Estimates from a network trained on simulations for materials that may not exist (not first-principles results)

ordered CsBr0.8Cl0.2 in Immm by ML-r2SCAN+rVV10 -> ΔE to next CB 0.57 eV
Fr11EuO7 in P21/m by ML-r2SCAN -> ΔE to next CB 0.65 eV
PaHSe2 in R3m by ML-r2SCAN+rVV10 -> ΔE to next CB 0.23 eV
K6O2Se in C2/m by ML-r2SCAN+rVV10 -> ΔE to next CB 2.15 eV
Li2CaSiS4 in I-4 by ML-r2SCAN -> ΔE to next CB 0.98 eV
Mo2(SeO3)3 in P63/m by ML-r2SCAN -> ΔE to next CB 0.03 eV
LiSr2BiSe in P63/mmc by ML-r2SCAN -> ΔE to next CB 0.16 eV
Cs3WBi2 in Cm by ML-r2SCAN+rVV10 -> ΔE to next CB 0.31 eV
Na2LaHoO4 in P2/m by ML-r2SCAN+rVV10 -> ΔE to next CB 0.34 eV
Hg17H18I2O in P21 by ML-r2SCAN+rVV10 -> ΔE to next CB 0.21 eV
LiGa(BrO3)4 in P-1 by ML-r2SCAN+rVV10 -> ΔE to next CB 0.10 eV
SrSc2F8 in C2/m by ML-r2SCAN -> ΔE to next CB 0.10 eV
Mg3BrCl5 in Cmmm by ML-r2SCAN+rVV10 -> ΔE to next CB 0.68 eV
Sr3ZnSi2NiO12 in P1 by ML-r2SCAN -> ΔE to next CB 0.82 eV
Sm2UAs2N2 in C2/m by ML-r2SCAN -> ΔE to next CB 0.19 eV
CuMo2TiO8 in I41/a by ML-r2SCAN -> ΔE to next CB 0.10 eV